Values estimated by a neural network for real and hypothetical materials.

intermetallic Lu3HgSn6 (Cmmm), (1 3 0) slab by an ML model of the study of adsorption in HSE06 (starting from r2SCAN's structures) => adsorption energy of H by HSE06 -0.21 eV
strontium germanide SrGe3 (P63/mmc), (10-10) slab by ML-RPBE => adsorption energy of OH by RPBE -0.70 eV
Y4Al3Cu2Sn2Rh4 (R-3m), (0001) slab by ML-BEEF-vdW, on RPBE's structures => adsorption energy of O by BEEF-vdW -1.72 eV
MnGeB (Cmcm), (1 5 0) slab by ML-r²SCAN => adsorption energy of OH by r2SCAN -0.61 eV
intermetallic Gd2Ni7 (R-3m), (0001) slab by ML-RPBE => adsorption energy of S by RPBE -2.64 eV
Zn7Ge33Ir14Os9 (Pm), (0 0 1) slab by an ML model of the study of adsorption in HSE06+D4 (starting from r2SCAN's structures) => adsorption energy of O by HSE06+D4 0.66 eV
ruthenium aluminum silicide Ru3Al2Si3 (Amm2), (0 0 1) slab by an ML model of the study of adsorption in HSE06 (starting from r2SCAN's structures) => adsorption energy of H by HSE06 -0.65 eV
Ti10Bi3SbPt2 (C2/c), (1 1 -1) slab by an ML model of the study of adsorption in HSE06+D4 (starting from r2SCAN's structures) => adsorption energy of N by HSE06+D4 -3.10 eV
Ca3B2O6 (I4/mmm), (001) surface by ML-RPBE => adsorption energy of CO by RPBE -0.14 eV
intermetallic Mo3Au (Pm-3n), (1 0 0) slab by ML-RPBE => adsorption energy of OH by RPBE -1.08 eV
MgSe2Zn (P1), (0 1 1) slab by ML-RPBE => adsorption energy of O by RPBE 1.42 eV
Pd4Fe3Te (Pmma), (100) surface by ML-r²SCAN => adsorption energy of NH3 by r2SCAN -0.74 eV
GaB4SbRu10 (I4/mcm), (2 1 1) slab by an ML model of the study of adsorption in HSE06+D4 (starting from r2SCAN's structures) => adsorption energy of H by HSE06+D4 -0.90 eV
Mn2Co2Ni2ThGe (R-3m), (01-18) slab by ML-RPBE => adsorption energy of C by RPBE 1.32 eV
intermetallic CaNb15Ga10Ni2 (P21/m), (1 0 -1) slab by ML-BEEF-vdW, on RPBE's structures => adsorption energy of H by BEEF-vdW -0.94 eV
intermetallic Y6Ni2Au (Immm), (0 0 1) slab by an ML model of the study of adsorption in HSE06 (starting from r2SCAN+rVV10's structures) => adsorption energy of CO by HSE06 -2.92 eV
calcium rhodium antimonide CaRh2Sb2 (P4/nmm), (1 0 0) slab by ML-RPBE => adsorption energy of H by RPBE -0.27 eV
B2Ag (Pnma), (2 0 3) slab by ML-RPBE => adsorption energy of Cl by RPBE -1.18 eV
MgCo7Cu3 (P4/nmm), (001) surface by ML-RPBE => adsorption energy of H by RPBE -0.08 eV
intermetallic VNi15Al4 (P4/mmm), (1 0 3) slab by ML-RPBE => adsorption energy of O by RPBE -0.91 eV
thorium nickel germanide ThNi2Ge2 (I4/mmm), (0 0 1) slab by an ML model of the study of adsorption in HSE06 (starting from r2SCAN's structures) => adsorption energy of O by HSE06 -1.73 eV
intermetallic BaPt2Ga (Pmmn), (3 1 0) slab by ML-RPBE => adsorption energy of NH2 by RPBE -0.21 eV
calcium copper germanide Ca4Cu3Ge (Pmm2), (1 1 0) slab by ML-BEEF-vdW, on RPBE's structures => adsorption energy of O by BEEF-vdW -2.05 eV
intermetallic La3AgSn3 (C2/m), (0 0 1) slab by an ML model of the study of adsorption in HSE06 (starting from r2SCAN+rVV10's structures) => adsorption energy of S by HSE06 -2.17 eV
Ni9AlGe2 (P-43m), (100) surface by ML-RPBE => adsorption energy of S by RPBE -2.13 eV
lithium nickel nitride Li4NiN2 (Pmm2), (0 1 0) slab by an ML model of the study of adsorption in HSE06+D4 (starting from r2SCAN's structures) => adsorption energy of N by HSE06+D4 1.31 eV
Rh5GeAs3 (Imm2), (0 3 1) slab by ML-r²SCAN => adsorption energy of O by r2SCAN 0.87 eV
intermetallic Ni6Rh5Pt (Pm), (0 0 1) slab by ML-RPBE => adsorption energy of CO by RPBE -1.54 eV
intermetallic SrZnSn5 (C2/m), (5 1 -1) slab by an ML model of the study of adsorption in HSE06+D4 (starting from r2SCAN's structures) => adsorption energy of H by HSE06+D4 0.09 eV
Na5TiTl3Te2O15 (Pc), (0 1 0) slab by ML-RPBE => adsorption energy of O by RPBE 2.88 eV
CdZnSeS (R3m), (12-32) surface by ML-RPBE => adsorption energy of H by RPBE 1.26 eV
barium manganese iridium phosphide BaMnIrP2 (I-4m2), (1 0 0) slab by an ML model of the study of adsorption in HSE06+D4 (starting from r2SCAN's structures) => adsorption energy of COOH by HSE06+D4 -1.89 eV